# Output of a DFT surrogate

ML-r²SCAN run on MgPd3B [Pnma], neutral Pd vacancy, Pd-rich finished: formation energy = 1.8 eV
ML-r²SCAN run on Be2GeSiN4 [C2221, no. 20] (remark: without LO-TO splitting) finished: highest zone-center phonon frequency = 929 cm-1
ML-HSE06 + SOC run on In0.125Ga0.875As0.125Sb0.875–indium arsenide heterointerface (substrate: ZnTe(110)) (remark: this method failed a lab check) finished: electron barrier from the first layer into the second = -0.7 eV
ML-r2SCAN with HSE06 band edges run on Ga7AlP8 [F-43m], Mg on Al's site, in the growth that favours it most (remark: further charges may be stable) finished: formation energy with Fermi level in mid gap = 0.5 eV
ML-r²SCAN run on amorphous SiO2/HfO2 gate stack with 3.6×10¹⁴ cations/cm² in its AlO_x dipole layer (remark: a learned potential made the glass; this method failed a lab check; the HfO2 is largely crystalline) finished: threshold shift = 0.20 V
ML-r2SCAN+rVV10 with HSE06 band edges run on Ag2BaGeSe4 [P3121, no. 152], F atom occupying a Se lattice site (F_Se), at the chemical potential limit most favorable to the defect (remark: further charges may be stable) finished: formation energy with Fermi level in mid gap = 1.6 eV
ML-r²SCAN run on C24H34O14 [P-1] (remark: without LO-TO splitting) finished: highest zone-center phonon frequency = 3357 cm-1
ML-r²SCAN run on hafnium mercury silicide Hf4HgSi3 [Pmm2, no. 25] finished: phonon-limited resistivity at 300 K = 32 μΩ cm